Estimated by a model fitted to DFT

* ferroelectric orthorhombic hafnium oxide, substitutional P impurity at the O site neighboring a substitutional Si impurity at the Hf site (P$_{\mathrm{O}}$–Si$_{\mathrm{Hf}}$): ML-predicted HSE06 binding energy (positive if they attract) (P_O(+3) + Si_Hf(0) → P_O–Si_Hf(+3)) 2.87 eV
* zinc-blende silicon carbide, substitutional Cl impurity at the Si site neighboring the F interstitial (Cl$_{\mathrm{Si}}$–F$_{\mathrm{i}}$): ML-estimated HSE06 binding energy (positive if they attract) (Fermi level at the conduction band's bottom) 1.46 eV
* beta-gallium oxide, substitutional Se impurity at the O site neighboring a Ga interstitial (Se$_{\mathrm{O}}$–Ga$_{\mathrm{i}}$): surrogate HSE06 binding energy (positive if they attract) (Se_O(+2) + Ga_i(+3) → Se_O–Ga_i(+5)) -1.06 eV